All values below are estimates from a machine-learned model of what the named method would give, not calculations or measurements. Some random noise has been added.

[ML-estimated HSE06] The binding energy (separated minus paired, all defects neutral) for one H atom in an interstitial position and O at a site normally held by Ge side by side in SiGe is about 2.6 eV.
For a layer of CuAu(101) on a substrate of WSi2(101) (molybdenum disilicide structure) with H impurities at 9.3e14 cm⁻² sandwiched between them (remark: this method has passed no lab check, and failed one on pairs that react), we find the ML-estimated r2SCAN+rVV10 film-substrate work of separation (including relaxation, with the impurity remaining on the surface where it is more stable) to be 1.8 J/m².
The ML-estimated r2SCAN value of the minimum segregation energy (interface minus semiconductor interior, at the most favourable site) for the H interstitial where TiIr meets Si(110) (remark: an idealized interface) is -1.2 eV.
[ML-estimated r2SCAN] The segregation energy (minimum dopant energy over interface sites minus its energy within the semiconductor) for an extra Au atom between lattice sites at the interface of Si(110) with an overlayer of Na (remark: an idealized interface) is -3.14 eV.
If ML-estimated HSE06 is used for the nearest-neighbour pair of Ru at an interstitial site and the Si-on-N substitution in GaN (P63mc), the resulting association energy (energy released on pairing, with all species neutral) is 3.85 eV.
The predicted relaxed film-substrate work of separation for the Nb(110)/HfN(110) (rock salt structure) interface with 1.2e15 H atoms per square centimetre (remark: not checked against measurements), using ML-estimated r2SCAN, is 2.0 J/m².
The table lists the ML-estimated HSE06 neutral complex binding energy for the first-neighbour pair formed by Nb substituting for B and O substituting for As in zinc-blende BAs as 3.77 eV.
Property: neutral-pair binding energy; system: the O vacancy and Cr at an interstitial site on neighbouring sites in monoclinic HfO2; ML-estimated HSE06 value: 1.47 eV.
The ML-estimated HSE06 result for the defect-pair binding energy (all species neutral, positive for attraction) of B at an interstitial site and Cu at a site normally held by Mo in adjacent positions in the bulk 2H-MoS2 lattice is 3.9 eV.
Estimated segregation energy per dopant atom for an interstitial Li atom at the interface of amorphous Sc2O3 on Si3Ge(001) (remark: an idealized interface; a learned potential made the glass) (ML-estimated r2SCAN): -2.2 eV.
